{"compound": "K2CeO3", "space_group": "#12", "method": "ML-r²SCAN", "electron band mass [m0]": 48}
{"compound": "interface of LaAlxY1−xO3 (x = 0.75) with CaSnO3, coherently strained to (001)-oriented K0.5Ag0.5SbO3", "method": "an ML model of a dielectric-dependent hybrid + spin-orbit coupling", "remark": "this method failed a lab check", "conduction band offset of the second layer with respect to the first layer [eV]": -2.00}
{"compound": "hexagonal Ru2B3(10-10)/calcium ferrite-type SrIn2O4(001) junction", "method": "ML-r²SCAN+rVV10", "remark": "this method failed a lab check", "work of separation W_sep [J/m2]": 2.16}
{"compound": "a-In0.63Sn0.24Ga0.13O1.62", "method": "ML-r²SCAN+rVV10", "remark": "a learned potential made the glass", "volumetric mass density [g cm⁻³]": 6.64}
{"compound": "NbPd2RhAu12", "space_group": "#69", "method": "ML-r²SCAN", "incompressibility [GPa]": 166}
{"compound": "Ba3S4I2", "space_group": "#15", "system": "Te(I) defect", "method": "ML-r²SCAN+rVV10 with HSE06 band edges", "remark": "further charges may be stable", "ε(+1/0) − Ev [eV]": 0.75}
{"compound": "TiCoIrAu", "space_group": "#216", "method": "ML-r²SCAN", "Drude plasma energy ħΩ_p [eV]": 2.93}
{"compound": "Fe(110) on Ga2O3(010) (β-gallia structure)", "method": "ML-r²SCAN+rVV10 with HSE06 band edges", "n-type SBH [eV]": 0.83}